Machine-learning estimates, not calculations

P6$_3$/mmc PdTe(10-10) on a R-3m Sb$_2$Te$_2$Se(0001) substrate was studied in ML-predicted r²SCAN+rVV10 (remark: this method failed a lab check: work of separation), where its ideal work of separation equals 0.28 J m⁻².

P-3m1 Ta2C(0001) on P63mc GaN(0001)B was studied in ML-predicted r²SCAN+rVV10 (remark: this method failed a lab check: work of separation), where its ideal work of separation equals 4.23 J m⁻².